Values estimated by a neural network for known or invented materials.

Mo, Mg as a dilute alloying solute | ML-r2SCAN | enthalpy of dissolution of the solute from its elemental form: 0.80 eV
glassy silicon boron calcium oxynitride (B/(Si+B+Ca) = 0.28, Ca/(Si+B+Ca) = 0.16, N/(N+O) = 0.05) | ML-r2SCAN+rVV10 (remark: a learned potential made the glass) | ρ: 2.36 g/cc
Zr₃NbZn₂FeRu [I4̄m2, #119] | ML-r2SCAN | Drude plasma energy ħΩ_p: 2.49 eV
amorphous Zr0.8Nd0.2O1.9 on monolayer MoS2 | ML-r2SCAN with hybrid band edges (remark: a learned potential made the glass; this method failed a lab check; 4f levels left out) | CBO (Zr₀.₈Nd₀.₂O₁.₉ relative to MoS₂): 2.45 eV
LiLaSe₂(112̄3) [R3̄m, #166], from the bulk band edges | ML-HSE06 | valence band maximum below the vacuum level: 5.40 eV
a-Si₀.₈Ti₀.₂O₂/GaN | ML-r2SCAN with hybrid band edges (remark: a learned potential made the glass; this method failed a lab check) | CBO (Si₀.₈Ti₀.₂O₂ relative to GaN): 2.43 eV
glassy Zr₀.₉₅La₀.₀₅O₁.₉₈ | ML-r2SCAN (remark: a learned potential made the glass) | static k value: 24.4
K (110)/S-terminated Ti₂SC (0001) (211 MAX type) interface | ML-r2SCAN+rVV10 (remark: this method failed a lab check) | work of separation W_sep: 1.39 J m⁻²